# Surrogate-model predictions for possibly hypothetical materials

Calculations on an oxygen-for-arsenic substitution in MgSiAs2 (I-42d, No. 122) with ML-DFT-HSE06 (remark: further charges may be stable) yield an acceptor ionization energy (0/-1) of 1.07 eV.

With ML-r2SCAN with HSE06 band edges, we obtain for Si on V's site in Sr2BiV3O11 (P-1) (remark: further charges may be stable) an acceptor ionization energy (0/-1) of 1.17 eV.

With ML-r2SCAN with HSE06 band edges, we obtain for a zirconium-for-holmium substitution in HoRbSe2 (R-3m, No. 166) (remark: further charges may be stable; 4f levels left out) an acceptor ionization energy (0/-1) of 2.73 eV.

Calculations on a potassium-for-barium substitution in Ba7ZrB6O18 (R-3, No. 148) with ML-DFT-HSE06 (remark: further charges may be stable) yield an acceptor ionization energy (0/-1) of 0.71 eV.

With ML-DFT-HSE06, we obtain for a nitrogen self-interstitial in HgBa2N2 (I4/mmm, No. 139) (remark: further charges may be stable) an acceptor ionization energy (0/-1) of 1.04 eV.

With ML-DD-RSH-CAM, we obtain for a tellurium vacancy defect in B2Te5 (Cmc21, No. 36) (remark: further charges may be stable) an acceptor ionization energy (0/-1) of 0.82 eV.

With ML-r2SCAN with HSE06 band edges, we obtain for Li on Ge's site in ZrGeO4 (I41/a) (remark: further charges may be stable) an acceptor ionization energy (0/-1) of 1.27 eV.

Calculations on a silver vacancy defect in AgP2S (Pbca, No. 61) with ML-r2SCAN+rVV10 with HSE06 band edges (remark: further charges may be stable) yield an acceptor ionization energy (0/-1) of 0.07 eV.